Estimated by a model fitted to DFT

Q: What does ML-r2SCAN+rVV10 give for the cerium (001)/yttrium orthovanadate (110) (zircon type) interface (remark: this method failed a lab check: a work of adhesion's change between two substrates)?
A: The work of separation is 1.71 J/m^2.

Q: What does ML-r2SCAN+rVV10 give for rutile-type ruthenium dioxide (110) on C11b TaNi2 (112)?
A: The work of separation is 4.78 J/m^2.

Task: estimate the ML-r2SCAN+rVV10 result for cubic trivanadium silicide (100) on tetragonal titanium hydride (112).
Answer: work of separation 3.97 J/m^2

Q: What does ML-r2SCAN+rVV10 give for cubic gallium arsenide (110) on cubic rubidium selenide (111)?
A: The work of separation is 0.24 J/m^2.

Q: What does ML-r2SCAN+rVV10 give for hexagonal Nb4AlC3 (0001) on cubic Nb3Pt (100)?
A: The work of separation is 4.97 J/m^2.

Task: estimate the ML-r2SCAN+rVV10 result for Pm-3m TiRe(100) on P212121 BeO2H2(001) (remark: this method failed a lab check: work of separation).
Answer: work of separation 2.69 J/m^2

Task: estimate the ML-r2SCAN+rVV10 result for cubic BaMoO3 (110) on monoclinic Pt3Si (10-1).
Answer: work of separation 1.69 J/m^2

Task: estimate the ML-r2SCAN+rVV10 result for hexagonal iron monostannide (0001) on hexagonal lithium peroxide (0001) (remark: this method failed a lab check: work of separation).
Answer: work of separation 0.75 J/m^2

Q: What does ML-r2SCAN+rVV10 give for P-31c Ti3O(10-11) on Pm-3m K3AuO(110) (remark: this method failed a lab check: work of separation)?
A: The work of separation is 1.96 J/m^2.

Q: What does ML-r2SCAN+rVV10 give for hexagonal niobium disilicide (10-11) on trigonal hafnium ditelluride (0001)?
A: The work of separation is 0.73 J/m^2.

Q: What does ML-r2SCAN+rVV10 give for cubic magnesium stannide (110) on α-CaF2 (110)?
A: The work of separation is 0.71 J/m^2.

Task: estimate the ML-r2SCAN+rVV10 result for hexagonal Ti3Se4 (10-10) on orthorhombic InGaN2 (010) [wurtzite (10-10)] (remark: this method failed a lab check: work of separation).
Answer: work of separation 1.56 J/m^2

Q: What does ML-r2SCAN+rVV10 give for the iridium (111)/barium oxide (001) (rock salt type) interface (remark: this method failed a lab check: a work of adhesion's change between two substrates)?
A: The work of separation is 0.95 J/m^2.

Q: What does ML-r2SCAN+rVV10 give for trigonal zirconium disulfide (0001) on tetragonal boron phosphate (100)?
A: The work of separation is 0.16 J/m^2.

Q: What does ML-r2SCAN+rVV10 give for tetragonal Rb2HgO2 (001) on cubic barium zirconate (110)?
A: The work of separation is 0.31 J/m^2.

Task: estimate the ML-r2SCAN+rVV10 result for monoclinic titanium monoxide (20-1) on hexagonal LiPd (0001).
Answer: work of separation 2.95 J/m^2